Rough figures, taken from calculations and perturbed at random.

This section concerns Pb incorporated on Ge or Si sites at the boundary between the Ge layer and the underlying Si(110) (1.59 × 10¹⁴ atoms per square centimeter), whose substitutional impurity energy in the second atomic plane of silicon, referenced to the principal interface site in approximate r²SCAN is 0.0 eV.
If you need the total energy with the impurity replacing Al in the first atomic layer of Al₀.₅Ga₀.₅As minus that with it at the main interface site for the Si-for-Al or Si-for-Ga substitution at the heterointerface of Al₀.₅Ga₀.₅As on (001)-oriented GaAs (1.56 × 10¹⁴ atoms per square centimeter), approximate HSE gives 0.0 eV.
For substitutional Mg on the Al, Ga or In site at the In₀.₅Al₀.₅P/In₀.₅Ga₀.₅P(001) heterointerface (1.55 × 10¹⁴ atoms per square centimeter), the approximate r²SCAN energy for In-site substitution in the In₀.₅Ga₀.₅P interior with respect to the main interfacial site is 0.13 eV.
Note that the approximate HSE energy for N-site substitution in the GaN interior with respect to the main interfacial site for interfacial N-site C in the In₀.₂₅Ga₀.₇₅N/GaN(0001) heterostructure (2.85 × 10¹⁴ atoms per square centimeter) is about 0.1 eV.
We consider S in place of Ge or Si at the interface of Ge on Si(001) (1.69×10¹⁴ per cm²), for which the approximate r²SCAN energy on the substitutional site in the interior of Si relative to the main interface site is 0.0 eV.
The value we adopt for the approximate HSE energy of the impurity replacing Sb in the third atomic layer of GaSb with respect to the main interface site of Te in place of Sb at the interface of InAs on GaSb(001) (1.33×10¹⁴ per cm²) is 0.2 eV.
The relative energy for Ga-site substitution in the fourth GaAs atomic layer (main interface site = 0) obtained with approximate HSE for the Mn-for-Al or Mn-for-Ga substitution at the heterointerface of Al₀.₅Ga₀.₅As on (001)-oriented GaAs (1.56 × 10¹⁴ atoms per square centimeter) is 0.02 eV.
Result for Pb in place of Ge or Si at the interface of Si0.75Ge0.25 on Si(001) (1.69×10¹⁴ per cm²) (remark: the alloy is an ordered stand-in), approximate HSE level, energy for Si-site substitution in the Si₀.₇₅Ge₀.₂₅ interior with respect to the main interfacial site: about 0.04 eV.
The table lists the approximate r²SCAN E_rel of an interstitial in the In₀.₅Al₀.₅As interior vs. the main interface site for Cu_i at the In₀.₅Al₀.₅As/In₀.₅Ga₀.₅As(001) heterointerface (1.44 × 10¹⁴ atoms per square centimeter) as about 0.1 eV.
